# Surrogate-model predictions for known or invented materials (not calculations)

ML-r2SCAN+rVV10 gives Fm-3m HoS(100) on Fd-3m Bi2Sn2O7(110) (remark: this method failed a lab check) a work of separation of 2.25 J/m^2.

ML-r2SCAN+rVV10 predicts that P42/mnm TiO2(101) on P6/mmm NbAu2(11-20) (remark: this method failed a lab check) has a work of separation of 2.11 J/m^2.

ML-r2SCAN+rVV10 predicts that La2O2Se(01-11) covered by KIn(100) [Pm-3m] (remark: this method failed a lab check) has a work of separation of 0.42 J/m^2.

ML-r2SCAN+rVV10 predicts that Fm-3m RbCl(110) on Pnma SrCaSi(100) (remark: this method failed a lab check) has a work of separation of 0.51 J/m^2.

ML-r2SCAN+rVV10 gives SbNbO4(010) [Pbcn] covered by Nb5B6(010) (remark: this method failed a lab check) a work of separation of 2.35 J/m^2.

ML-r2SCAN+rVV10 predicts that I4/m Nb21S8(110) on C2/c Ba2ZnO3(001) (remark: this method failed a lab check) has a work of separation of 1.82 J/m^2.

ML-r2SCAN+rVV10 predicts that Pm-3m HoHg(110) on Pnma LaCrO3(100) (remark: this method failed a lab check) has a work of separation of 2.52 J/m^2.

ML-r2SCAN+rVV10 predicts that Im-3m Cr(110) on R-3c Ga2O3(0001) (remark: this method failed a lab check) has a work of separation of 1.87 J/m^2.

ML-r2SCAN+rVV10 predicts that P-3m1 TiS2(0001) on R-3c GaF3(01-12) (remark: this method failed a lab check) has a work of separation of 0.17 J/m^2.

ML-r2SCAN+rVV10 gives Li3P(0001) covered by Bi2Te2S(0001) (remark: this method failed a lab check) a work of separation of 0.42 J/m^2.

ML-r2SCAN+rVV10 gives Er2O2Se(01-11) covered by W2C(101) (remark: this method failed a lab check) a work of separation of 1.92 J/m^2.

ML-r2SCAN+rVV10 gives TlI(001) covered by Ru7B3(0001) (remark: this method failed a lab check) a work of separation of 1.60 J/m^2.

ML-r2SCAN+rVV10 gives P4/mmm CoPt(100) on P-3m1 Sc2C(0001) (remark: this method failed a lab check) a work of separation of 4.66 J/m^2.

ML-r2SCAN+rVV10 predicts that YCuS2(001) covered by CuAu(001) (remark: this method failed a lab check) has a work of separation of 1.39 J/m^2.

ML-r2SCAN+rVV10 gives YScO3(001) covered by Cu2MgSiS4(110) (remark: this method failed a lab check) a work of separation of 0.99 J/m^2.

ML-r2SCAN+rVV10 gives MgTe(10-10) covered by GaS(0001) (remark: this method failed a lab check) a work of separation of 0.16 J/m^2.